Estimates, from a fitted model

Each compound, then its ML-estimated thermal conductivity [W/(m K)]
BiTe₀.₉₂Se₀.₀₈I is 0.63
Eu2Si2O7 is 4.99
BeCo₂GeO₄ is 5.7
CuNdOSe is 2.22
BeAl1.98Cr0.02O4 is 28.6
F₆NRb is 0.97
AgScSe₂ is 1.08
Fe₂O₇Si₂ (space group C2/m) is 7.3
GeSeZn is 8.4
Li2In2SiW4O18 is 2.43
Al₃Ba₂C₂O₂₄Yb₉ is 2.74
BaGa₂Te₄ is 1.08
BaF₇P is 1.68
In₅O₈Rb is 5.8
CuBi₀.₈SSb₀.₂Cl₂ is 0.63
La4Ni4Sb (space group Pbam) is 3.97
PrOF is 4.90
AgLuMo₂O₈ is 1.84
Ge₀.₇₈Sn₀.₂₂Sb₆Te₁₀ is 0.76
In₂S₅ is 1.37
BeGa1.97Cr0.03O4 (space group Pnma) is 10.9
Li₂O₈S₂Sn is 1.65
As₆Ga₃KSn₂ is 2.69
S₈Se₆Sn₁₁ is 0.94
In4As3P is 12.4
SnS₀.₁₃Se₀.₈₇ is 1.07
Cu₃NbS₃.₇₉Se₀.₂₁ is 3.46
La₀.₉₉Sr₀.₀₁PdScTe₃ is 0.88
Cs₃F₇Sn₂ is 0.74
S₂Sn₀.₀₉Si₀.₉₁ is 3.53
Ag₂Cl₃Cs (space group Pnma) is 0.180
CeNiSb (space group F-43m) is 2.51